La<sub>2</sub>MgZn<sub>4</sub>Ag<sub>11</sub> intermetallic (P-4m2, no. 115); ML-r²SCAN; interband imaginary permittivity ε″ at 0.75 eV 67
ScNi3Si2 (P6/mmm); ML-r²SCAN; interband imaginary permittivity ε″ at 0.75 eV 33.6
Nd<sub>2</sub>InSi<sub>2</sub> (neodymium indium silicide) (P4/mbm, no. 127); ML-r²SCAN; interband imaginary permittivity ε″ at 0.75 eV 23.8
CaCu<sub>2</sub>Zn intermetallic (P6<sub>3</sub>/mmc, no. 194); ML-r²SCAN; interband imaginary permittivity ε″ at 0.75 eV 26.5